Surrogate-model predictions (not first-principles results).

Compound, Space group, System, Theory, Remark, Result
Cu2ZnSiTe3S, P21/m, -, ML-HSE06 hybrid DFT, -, estimated E_g 1.1 eV
crystalline HfTiC2 on amorphous HfSiO4 with 4.5 O/nm² between them, -, -, ML-r2SCAN meta-GGA, a learned potential made the glass; this method failed a lab check, effective workfunction Φ_eff 3.8 eV
Ba3TiGa4BiSbO15, P312, -, ML-r2SCAN meta-GGA, without LO-TO splitting, ω_max(Γ) 745 cm^-1
tetracalcium aluminoferrite, "P2_1/m, #11", -, ML-r2SCAN meta-GGA, -, shear modulus G 72 GPa
ordered Ga0.5Al0.5P, "P-4m2, #115", "hafnium at the gallium position (HfGa), at the allowed chemical potentials that minimize its formation energy", ML-r²SCAN with HSE06 band edges, further charges may be stable, formation energy with the Fermi level at midgap 2.0 eV
WPdIr, "P2_1/m, #11", -, ML-r2SCAN meta-GGA, -, estimated E_g 0.0 eV
monoclinic AlNbO4 (110) covered by monoclinic SrBi2O4 (100), -, -, ML-r²SCAN+rVV10, this method failed a lab check, W_sep 0.7 J/m^2
Nd3IrO7, Amm2, -, ML-r2SCAN meta-GGA, -, enthalpy of formation -2.8 eV atom⁻¹
amorphous Sr43Sb36La21 oxynitride with 23% N, -, -, an ML model of a learned potential, -, ρ 4.8 g/cm^3
FeRu4Si3 (101), "P4/mmm, #123", -, ML-RPBE, -, nitrogen adsorption energy calculated with the RPBE functional 0.0 eV
Mg6ThO8, P-3, (01-11) surface, "ML-BEEF-vdW, on RPBE's structures", -, BEEF-vdW nitrogen adsorption energy E_ads 1.5 eV
cubic SrO (100)/α-CdP2 (010) junction, -, -, ML-r²SCAN+rVV10 with HSE06 band edges, -, VBM of SrO relative to CdP2 -1.7 eV